Formula, Space group, System, Functional, E_vac − E_VBM [eV]
Hf₂Au₃LiO₆, C2/m, (0 0 1) surface plane, ML-r2SCAN, 4.9
Ta₃Ga₃Ca₂Ba₄O₁₈, Imm2, (1 0 0) surface plane, ML-r2SCAN, 5.5
ScSbS₃, R3̄m, (101̄1) surface plane, ML-r2SCAN, 5.6
Na₂O, P4₂/mnm, (1 1 0) surface plane, ML-r2SCAN, 2.7